Surrogate-model predictions (not calculations):

non-crystalline Ga0.78Mg0.22O0.994N0.264 | ML-r2SCAN meta-GGA (remark: a learned potential made the glass) | formation energy per atom: -1.98 eV per atom
Na15Li10Cr5Br24Cl16 (Cmmm) | ML-HSE06 hybrid DFT | predicted VBM–CBM gap: 2.95 eV
trigonal Y-Cu-Ag compound Y6Cu2Ag (P-3m1) | ML-r2SCAN meta-GGA | formation energy per atom: -0.10 eV per atom
Na2O(110) with a Sb(0001) overlayer | ML-r²SCAN+rVV10 with HSE06 band edges | n-type Schottky barrier height: 1.22 eV
wurtz-kesterite Ag2CdSnS4, point defect N_S, in the growth that favours it most | ML-r²SCAN+rVV10 with HSE06 band edges (remark: further charges may be stable) | formation energy with the Fermi level at midgap: 3.70 eV
orthorhombic Nb-W-Mo compound Nb3W2Mo3 (Immm) | ML-r2SCAN meta-GGA | compression modulus: 248 GPa
cubic Ir3Ge7(110) on a tetragonal ZnGeAs2(101) substrate | ML-r²SCAN+rVV10 with HSE06 band edges (remark: this method failed a lab check) | n-type Schottky barrier height: 0.75 eV
NbC(100) contact to single-layer GeSe | ML-r²SCAN+rVV10 | W_ad (unrelaxed): 0.84 J m⁻²
amorphous Al59Hf29Si12 oxide | ML-r2SCAN meta-GGA (remark: a learned potential made the glass) | static relative permittivity ε_r: 10.7
CdCoAs4O12 (P-31m), neutral O vacancy, O-rich | ML-r2SCAN meta-GGA | E_f: 3.84 eV
triclinic CuMgTeSe3O10 (P-1) | ML-r²SCAN+U | hole mass: 11.9 m_e
orthorhombic PtSi(101) on a cubic PbS(111) substrate | ML-r²SCAN+rVV10 with HSE06 band edges (remark: this method failed a lab check) | n-type Schottky barrier height: 0.22 eV
triclinic Li4Hf6Zr3Ni2S20 (P1), point defect V_S (q = 0), S-rich | ML-r2SCAN meta-GGA | E_f: 3.75 eV
Pm-3m Pd3Sn(110) on Fd-3m Ge(111), fit 3 | ML-r²SCAN+rVV10 with HSE06 band edges (remark: this method failed a lab check) | n-type Schottky barrier height: 0.65 eV
BiB2H3O6 (I4/mcm) | ML-r2SCAN meta-GGA | electron effective mass: 0.74 m_e
orthorhombic ClF3 (Pnma) | ML-HSE06 hybrid DFT | high-frequency dielectric constant: 2.43
non-crystalline Ge21Sb7Te50Se22 | ML-r²SCAN with HSE06's shift (remark: a learned potential made the glass; this method failed a lab check) | predicted Tauc gap: 0.81 eV
MoRe3 (Fm-3m), (111) surface | ML-RPBE | E_ad of N using RPBE: -1.29 eV
non-crystalline Sn6Ge54Sb11Te29 | ML-r²SCAN with HSE06's shift (remark: a learned potential made the glass; this method failed a lab check) | predicted Tauc gap: 0.27 eV
orthorhombic nickel gallium sulfide NiGa2S4 (Pmna) | ML-HSE06 hybrid DFT | predicted VBM–CBM gap: 2.45 eV
Pbcn Mo2C(010) on Pm-3m FeCo(110) | ML-r²SCAN+rVV10 (remark: this method failed a lab check) | W_sep: 4.40 J m⁻²
Ca4AuSb3 (P21/c) | ML-r2SCAN meta-GGA | high-frequency dielectric constant: 12.4
bilayer Ta3SeBr7 | ML-r²SCAN+rVV10 (remark: this method failed a lab check) | work of separation W_sep: 0.253 J m⁻²
F-43m AlAs(110) on P-3m1 Sm2O2S(0001), fit 2 | ML-r²SCAN+rVV10 with HSE06 band edges (remark: 4f levels left out) | VBM of AlAs relative to Sm2O2S: 1.77 eV
BiGaO3/CaTiO3 on a (001) LaAl0.75Lu0.25O3 substrate | an ML model of a dielectric-dependent hybrid with spin–orbit coupling (remark: this method failed a lab check) | VBM of BiGaO3 relative to CaTiO3: 0.98 eV
tetragonal Hf-Zr-Cu-Pd compound Hf3ZrCu2Pd3 (P4/nmm) | ML-r2SCAN meta-GGA | predicted VBM–CBM gap: 0.00 eV
non-crystalline Sb34Te35Se31 | ML-r²SCAN+rVV10 (remark: a learned potential made the glass) | Young's modulus E: 20.3 GPa
hexagonal Nd-Au-Pb compound NdAuPb(10-12) slab (P6_3/mmc) | ML-RPBE | *CO adsorption energy ΔE from RPBE: -0.72 eV
Ba0.5Sr0.5Zr0.25Ti0.75O3/PbHf0.25Ge0.75O3 on a (001) LaAl0.5In0.5O3 substrate | an ML model of a dielectric-dependent hybrid with spin–orbit coupling (remark: this method failed a lab check) | CBM of PbHf0.25Ge0.75O3 relative to Ba0.5Sr0.5Zr0.25Ti0.75O3: 0.24 eV
non-crystalline Hf0.81Al0.19O0.272N1.089 | ML-r²SCAN with HSE06's shift (remark: a learned potential made the glass; this method failed a lab check) | predicted Tauc gap: 2.97 eV
non-crystalline (HfO2)0.37(SiO2)0.33(ZrO2)0.3 | ML-r²SCAN with HSE06's shift (remark: a learned potential made the glass; this method failed a lab check) | predicted Tauc gap: 5.52 eV
trigonal Mg2Al2In2Ag2S9 (P3) | ML-r²SCAN+rVV10 | shear modulus G: 17.9 GPa